According to ML-r²SCAN, the dilute limit of Sc doping in Ni has a heat of solution with respect to the pure elemental solute of -0.8 eV. At the ML-r2SCAN+rVV10 with HSE06 band edges level, CsF(100) grown on tetragonal GeO2(101) shows a valence band discontinuity ΔEv (positive if higher in CsF) of 0.8 eV. At the ML-r²SCAN level, the (101) surface of CaAg2 in Imma shows a work function of 3.2 eV. At the ML-r²SCAN level, the (10-17) rhombohedral Sc2ZrSnO6 surface in R3 shows a surface energy γ of 0.9 J/m2. According to ML-r²SCAN, non-crystalline Hf0.47Si0.31Zr0.15Al0.07Ox (remark: a learned potential made the glass) has a DC dielectric constant of 13. At the ML-r2SCAN+rVV10 with HSE06 band edges level, KCl(110) with a Ta(110) overlayer shows a barrier height ΦBn of 1.7 eV. According to ML-r2SCAN with hybrid band edges, amorphous Hf0.9Si0.1S2 on Ge (remark: a learned potential made the glass; this method failed a lab check) has a conduction band discontinuity ΔEc (positive if higher in Hf0.9Si0.1S2) of 1.6 eV. At the ML-r²SCAN level, a neutral missing C atom (v_C) in triclinic C11H14N2O3 in P1 (under carbon-rich conditions) shows an E_f of 0.2 eV. According to ML-r²SCAN, Hf2ZnTe5O16 in Cm has a direction-averaged phonon thermal conductivity of the isotopically pure crystal at 300 K from the Boltzmann transport equation with r2SCAN of 1.6 W/(m·K). At the ML-r²SCAN level, GdAlF6 in R-3 shows a ΔHf of -3.9 eV/atom. At the ML-r2SCAN+rVV10 with HSE06 band edges level, the TaSe3(001)/tetragonal GeO2(110) interface (remark: this method failed a lab check) shows a barrier height ΦBn of 0.3 eV. According to ML-r²SCAN, MnPd5Cu4 in P4/mmm has a plasma frequency of 5.0 eV.